{"formula": "B3 C3 In1", "sg": "P2_1/c", "xc": "ML-DFT-HSE06", "estimated E_gap [eV]": 1.22}
{"formula": "chalcopyrite BeGeAs2", "xc": "ML-DFT-HSE06", "estimated E_gap [eV]": 1.25}